Task: estimate the ML-DFT-r2SCAN result for GaAl3N4 (gallium aluminum nitride) (R3m, no. 160) (remark: without LO-TO splitting).
Answer: highest-frequency Γ mode without LO–TO splitting 774 cm⁻¹

Task: estimate the ML-DFT-r2SCAN result for GeO12Y4Zr2 (P-1, no. 2) (remark: without LO-TO splitting).
Answer: highest-frequency Γ mode without LO–TO splitting 757 cm⁻¹

Q: What does ML-DFT-r2SCAN give for AlMnO2S2Sc (C222, no. 21) (remark: without LO-TO splitting)?
A: The highest-frequency Γ mode without LO–TO splitting is 694 cm⁻¹.

Task: estimate the ML-r2SCAN+U result for Al4Cd3Co2Cu3F36 (C2/m, no. 12) (remark: without LO-TO splitting).
Answer: highest-frequency Γ mode without LO–TO splitting 725 cm⁻¹

Task: estimate the ML-r2SCAN+rVV10 result for MgAu2SnS4 (magnesium gold tin sulfide) (P-4, no. 81) (remark: without LO-TO splitting).
Answer: highest-frequency Γ mode without LO–TO splitting 383 cm⁻¹

Q: What does ML-DFT-r2SCAN give for NaSrScF6 (sodium strontium scandium fluoride) (C2/m, no. 12) (remark: without LO-TO splitting)?
A: The highest-frequency Γ mode without LO–TO splitting is 523 cm⁻¹.

Task: estimate the ML-r2SCAN+rVV10 result for KMgCl3 (potassium magnesium chloride) (P63/mmc, no. 194) (remark: without LO-TO splitting).
Answer: highest-frequency Γ mode without LO–TO splitting 384 cm⁻¹

Task: estimate the ML-DFT-HSE06 result for Bi2O7Si2 (Pba2, no. 32) (remark: without LO-TO splitting).
Answer: highest-frequency Γ mode without LO–TO splitting 1097 cm⁻¹

Q: What does ML-DFT-r2SCAN give for Li2MgGeO4 (lithium magnesium germanate) (Pmn21, no. 31) (remark: without LO-TO splitting)?
A: The highest-frequency Γ mode without LO–TO splitting is 762 cm⁻¹.

Q: What does ML-DFT-r2SCAN give for the Mn-Rh-Ir compound Mn2RhIr6 (C2/m, no. 12) (remark: without LO-TO splitting)?
A: The highest-frequency Γ mode without LO–TO splitting is 243 cm⁻¹.

Task: estimate the ML-DFT-r2SCAN result for YCuOS (Pmc21) (remark: without LO-TO splitting).
Answer: highest-frequency Γ mode without LO–TO splitting 547 cm⁻¹

Task: estimate the ML-r2SCAN+U result for Ac3V5Fe12Cu9O48 (P21/c) (remark: without LO-TO splitting).
Answer: highest-frequency Γ mode without LO–TO splitting 806 cm⁻¹

Task: estimate the ML-DFT-r2SCAN result for Sc4Al21Ga7N32 (P-1) (remark: without LO-TO splitting).
Answer: highest-frequency Γ mode without LO–TO splitting 826 cm⁻¹

Task: estimate the ML-DFT-r2SCAN result for Ba3YIn11Sn3N18 (C2) (remark: without LO-TO splitting).
Answer: highest-frequency Γ mode without LO–TO splitting 701 cm⁻¹

Task: estimate the ML-DFT-r2SCAN result for NbO (niobium monoxide) (Pm-3m, no. 221) (remark: without LO-TO splitting).
Answer: highest-frequency Γ mode without LO–TO splitting 479 cm⁻¹

Q: What does ML-r2SCAN+rVV10 give for SrMg2Se3 (strontium magnesium selenide) (Cc, no. 9) (remark: without LO-TO splitting)?
A: The highest-frequency Γ mode without LO–TO splitting is 316 cm⁻¹.

Task: estimate the ML-DFT-r2SCAN result for the Sc-Ti compound ScTi2 (I4/mmm, no. 139) (remark: without LO-TO splitting).
Answer: highest-frequency Γ mode without LO–TO splitting 242 cm⁻¹

Task: estimate the ML-HSEsol result for Eu3AlZnSbP3S10 (R3m) (remark: without LO-TO splitting).
Answer: highest-frequency Γ mode without LO–TO splitting 582 cm⁻¹

Q: What does ML-DFT-r2SCAN give for AlTe (Pm-3m, no. 221) (remark: without LO-TO splitting)?
A: The highest-frequency Γ mode without LO–TO splitting is 211 cm⁻¹.

Task: estimate the ML-DFT-r2SCAN result for NaAl5Ge (sodium aluminum germanide) (P4/nmm, no. 129) (remark: without LO-TO splitting).
Answer: highest-frequency Γ mode without LO–TO splitting 362 cm⁻¹

Task: estimate the ML-DFT-r2SCAN result for Ba2RuTe6 (barium ruthenium telluride) (P63mc, no. 186) (remark: without LO-TO splitting).
Answer: highest-frequency Γ mode without LO–TO splitting 199 cm⁻¹

Task: estimate the ML-r2SCAN+rVV10 result for Hg3S2Te (Cmc21, no. 36) (remark: without LO-TO splitting).
Answer: highest-frequency Γ mode without LO–TO splitting 267 cm⁻¹

Q: What does ML-DFT-r2SCAN give for AlCaO3 (aluminum calcium oxide) (P-31m, no. 162) (remark: without LO-TO splitting)?
A: The highest-frequency Γ mode without LO–TO splitting is 857 cm⁻¹.

Task: estimate the ML-DFT-r2SCAN result for Tb2Ge2TeSe7 (Pm) (remark: without LO-TO splitting).
Answer: highest-frequency Γ mode without LO–TO splitting 280 cm⁻¹

Task: estimate the ML-r2SCAN+U result for Na2Mg3F8 (C2/m) (remark: without LO-TO splitting).
Answer: highest-frequency Γ mode without LO–TO splitting 518 cm⁻¹

Task: estimate the ML-r2SCAN+rVV10 result for Ca6Mn3S18ScTe3Zr (C2/m, no. 12) (remark: without LO-TO splitting).
Answer: highest-frequency Γ mode without LO–TO splitting 376 cm⁻¹

Q: What does ML-DFT-r2SCAN give for NiSO3·5H2O (P1) (remark: without LO-TO splitting)?
A: The highest-frequency Γ mode without LO–TO splitting is 3618 cm⁻¹.

Q: What does ML-r2SCAN+U give for CrO7P2Zn (P21/c, no. 14) (remark: without LO-TO splitting)?
A: The highest-frequency Γ mode without LO–TO splitting is 1217 cm⁻¹.

Q: What does ML-r2SCAN+rVV10 give for BaLaAuSe3 (barium lanthanum gold selenide) (Imm2, no. 44) (remark: without LO-TO splitting)?
A: The highest-frequency Γ mode without LO–TO splitting is 176 cm⁻¹.

Task: estimate the ML-DFT-r2SCAN result for BGaN2 (P21, no. 4) (remark: without LO-TO splitting).
Answer: highest-frequency Γ mode without LO–TO splitting 1409 cm⁻¹

Task: estimate the ML-r2SCANh result for Tm3AlO6 (thulium aluminum oxide) (P21/c, no. 14) (remark: without LO-TO splitting).
Answer: highest-frequency Γ mode without LO–TO splitting 708 cm⁻¹

Task: estimate the ML-r2SCAN+rVV10 result for Cs2LiTaTe4 (cesium lithium tantalum telluride) (Fddd, no. 70) (remark: without LO-TO splitting).
Answer: highest-frequency Γ mode without LO–TO splitting 311 cm⁻¹